# Predictions of a model fitted to DFT

ML-r2SCAN meta-GGA gives a dilute Mn solute in Zr (P63/mmc) a heat of solution from its element of 0.4 eV.